Surrogate-model predictions

1. R-3m Bi3Se4(0001) on Fm-3m K2S(111): estimated r2SCAN+rVV10 (remark: this method failed a lab check: work of separation) ideal work of separation 0.2 J/m2
2. I4/mmm NbGa3 (112)/Fm-3m platinum (110) interface: estimated r2SCAN+rVV10 ideal work of separation 4.4 J/m2
3. P63/mmc zinc (10-10)/Pm-3m TmIn3 (100) interface: estimated r2SCAN+rVV10 ideal work of separation 1.6 J/m2
4. Pm-3m ErMg(100) on R-3c Zr3O(10-11): estimated r2SCAN+rVV10 ideal work of separation 2.6 J/m2
5. I4/mmm MoSi2(101) on Cmcm BaZnOS(110): estimated r2SCAN+rVV10 (remark: this method failed a lab check: work of separation) ideal work of separation 2 J/m2
6. C2/m barium bismuthate (111)/Cmcm sodium tetrafluoroaluminate (010) interface: estimated r2SCAN+rVV10 ideal work of separation 0.6 J/m2
7. I222 Ag2BaSnS4 (001)/R-3m RbLaS2 (0001) interface: estimated r2SCAN+rVV10 ideal work of separation 0.2 J/m2
8. P-43m Cu3TaSe4(110) on F-43m AlP(100): estimated r2SCAN+rVV10 ideal work of separation 0.8 J/m2
9. P4/mmm NbRu (110)/Pbam Y4C5 (010) interface: estimated r2SCAN+rVV10 ideal work of separation 3.9 J/m2
10. P63/mmc cobalt (10-11)/P2/c magnesium tungstate (010) interface: estimated r2SCAN+rVV10 (remark: this method failed a lab check: work of separation) ideal work of separation 0.8 J/m2
11. Pm-3n V3Ge(110) on Fddd InOF(011): estimated r2SCAN+rVV10 (remark: this method failed a lab check: work of separation) ideal work of separation 3 J/m2
12. lanthanum aluminate (10−14) (rhombohedral perovskite structure)–antimony (0001) interface: estimated r2SCAN+rVV10 (remark: this method failed a lab check: a work of adhesion's change between two substrates) ideal work of separation 0.4 J/m2
13. P63/mmc lutetium (0001)/Fm-3m calcium selenide (100) interface: estimated r2SCAN+rVV10 (remark: this method failed a lab check: work of separation) ideal work of separation 1.1 J/m2
14. Pmmn copper germanide (001)/I4/mcm Ir3Si (001) interface: estimated r2SCAN+rVV10 ideal work of separation 4 J/m2
15. P-3m1 MgAl2C2 (0001)/Fm-3m potassium hexachlorostannate (100) interface: estimated r2SCAN+rVV10 ideal work of separation 0.3 J/m2
16. Pm-3m YbIn (100)/R-3m bismuth (0001) interface: estimated r2SCAN+rVV10 ideal work of separation 1.2 J/m2
17. Ag(001) on NaTaO3(001) (orthorhombic perovskite structure): estimated r2SCAN+rVV10 (remark: this method failed a lab check: a work of adhesion's change between two substrates) ideal work of separation 0.6 J/m2
18. P4mm lead titanate (100)/Fm-3m sodium oxide (110) interface: estimated r2SCAN+rVV10 ideal work of separation 2.3 J/m2
19. I4/mmm tungsten disilicide (001)/F-43m YNiSb (110) interface: estimated r2SCAN+rVV10 (remark: this method failed a lab check: work of separation) ideal work of separation 2.5 J/m2
20. Fm-3m lanthanum monotelluride (100)/I4/mcm pentaniobium trisilicide (110) interface: estimated r2SCAN+rVV10 ideal work of separation 2 J/m2
21. Ce(111) on TiSi(001) (FeB structure): estimated r2SCAN+rVV10 (remark: this method has passed no lab check, and failed one on pairs that react) ideal work of separation 2.7 J/m2
22. R-3m RbTbS2 (10-14)/F-43m ScNiSb (110) interface: estimated r2SCAN+rVV10 ideal work of separation 0.9 J/m2
23. Fd-3m ZrW2 (110)/Cmcm La3TaO7 (001) interface: estimated r2SCAN+rVV10 (remark: this method failed a lab check: work of separation) ideal work of separation 2.3 J/m2
24. Immm Nb3B4 (001)/R-3 In6WO12 (12-3-1) interface: estimated r2SCAN+rVV10 (remark: this method failed a lab check: work of separation) ideal work of separation 3.3 J/m2
25. Pm-3m tetrairon nitride (100)/I4/mmm calcium peroxide (001) interface: estimated r2SCAN+rVV10 (remark: this method failed a lab check: work of separation) ideal work of separation 6.6 J/m2
26. I41md NbAs(001) on Fd-3m LaPt2(100): estimated r2SCAN+rVV10 ideal work of separation 3.3 J/m2
27. Fm-3m lead (110)/R-3m arsenic (0001) interface: estimated r2SCAN+rVV10 ideal work of separation 0.5 J/m2
28. Pm-3m iron rhodium (111)/P4/nmm Ba2OTe (001) interface: estimated r2SCAN+rVV10 (remark: this method failed a lab check: work of separation) ideal work of separation 1.1 J/m2
29. Imma BaAg2 (011)/Pnma strontium indate (100) interface: estimated r2SCAN+rVV10 (remark: this method failed a lab check: work of separation) ideal work of separation 2.1 J/m2
30. Pmmn Ag3Sn (001)/Cmcm indium(I) bromide (010) interface: estimated r2SCAN+rVV10 (remark: this method failed a lab check: work of separation) ideal work of separation 0.5 J/m2
31. I4/mmm Th2N2Te (101)/R-3m barium hexafluorosilicate (11-20) interface: estimated r2SCAN+rVV10 ideal work of separation 0.6 J/m2
32. R-3m bismuth (01-12)/P42/mnm magnesium fluoride (100) interface: estimated r2SCAN+rVV10 (remark: this method failed a lab check: work of separation) ideal work of separation 0.2 J/m2